Surrogate-model predictions

When FePt(001) (P4/mmm) grown on HoMg(100) (Pm-3m) is calculated with estimated r2SCAN+rVV10, the work of separation (WoS) is 4 J/m^2. When BaTiO3(010) (Amm2) grown on SrCl2(110) (Fm-3m) is calculated with estimated r2SCAN+rVV10, the work of separation (WoS) is 0.9 J/m^2. When Sr3Sn2O7(100) (Cmcm) grown on RuSe2(100) (Pa-3) is calculated with estimated r2SCAN+rVV10, the work of separation (WoS) is 0.8 J/m^2. We ran estimated r2SCAN+rVV10 on Fm-3m Cu(100) on Pna21 ZnSiN2(010) (remark: this method failed a lab check: work of separation) and found that its work of separation (WoS) is 2 J/m^2.